Surrogate-model predictions

An As substitutional on Hf neighboring a F substitutional on O (As_{Hf}–F_{O}) in HfZrO4 (space group Pc, No. 7) (modeled as an ordered alloy) was studied in estimated HSE06, where its binding energy (positive if they attract) (between neutral defects) equals 2.65 eV.